interface of Ga₀.₆₂₅In₀.₃₇₅As with AlSb₀.₃₇₅As₀.₆₂₅, strained to InAs₀.₀₆₂₅P₀.₉₃₇₅ (001)
functional: ML-HSE06 + spin-orbit coupling
remark: this method failed a lab check
band offset VBM(In₀.₃₇₅Ga₀.₆₂₅As) − VBM(AlAs₀.₆₂₅Sb₀.₃₇₅): 0.15 eV

48TeO₂–29PbO–23GeO₂ glass (mol%)
functional: ML-r2SCAN with HSE06's shift
remark: a learned potential made the glass; this method failed a lab check
estimated Tauc optical gap: 3.68 eV

NaSi2N3 in Cmc21
functional: ML-r2SCAN, quasi-harmonic to first order
mean linear thermal expansion coefficient at 300 K from r2SCAN: 4.5 ×10⁻⁶ K⁻¹

monoclinic Bi₈Rh₅ in P2/m, Bi_Rh + Rh_Bi antisite pair, charge: 0
functional: ML-DFT (r2SCAN)
defect formation energy E_form of a closely spaced antisite pair: 2.65 eV

71.4SiO₂–26.5WO₃–2Na₂O glass (mol%)
functional: ML-r2SCAN+rVV10
remark: a learned potential made the glass
mass density (ρ): 3.35 g/cm^3

monoclinic F₈H₂Na₂Sn in C2/m
functional: ML-DFT (r2SCAN)
r2SCAN-calculated ε_inf: 1.90

interface of Na₀.₅K₀.₅SbO₃ with KSb₀.₇₅Ta₀.₂₅O₃, strained to SrTiO₃ (001)
functional: an ML model of a dielectric-dependent hybrid + spin-orbit coupling
remark: this method failed a lab check
band offset CBM(KTa₀.₂₅Sb₀.₇₅O₃) − CBM(K₀.₅Na₀.₅SbO₃): 1.31 eV

Ca7BeZr12O32 in Cm
functional: ML-DFT (r2SCAN)
bulk modulus B0: 117 GPa

KTaO3/SrZrO3 on SrTiO3(001)
functional: an ML model of a dielectric-dependent hybrid + spin-orbit coupling
remark: this method failed a lab check
band offset VBM(KTaO₃) − VBM(SrZrO₃): 0.14 eV

monoclinic C₁₇H₁₉ClN₂O₃ in C2
functional: ML-r2SCAN+rVV10
average electron effective mass: 7.6 m0

In0.0625Al0.9375As/In0.5Al0.5As0.375P0.625 on GaAs(001)
functional: ML-HSE06 + spin-orbit coupling
remark: this method failed a lab check
band offset CBM(In₀.₅Al₀.₅As₀.₃₇₅P₀.₆₂₅) − CBM(In₀.₀₆₂₅Al₀.₉₃₇₅As): 0.07 eV

amorphous SiO2/HfO2 with an oxide layer of U, at 10.9×10¹⁴ cations/cm²
functional: ML-DFT (r2SCAN)
remark: a learned potential made the glass; this method failed a lab check; the HfO2 is largely crystalline
threshold voltage shift: -0.257 V